crystal; space group; functional; estimated least direct gap with spin-orbit coupling [eV]
Zn3In4Te9; C2; ML-r²SCAN+rVV10; 0.92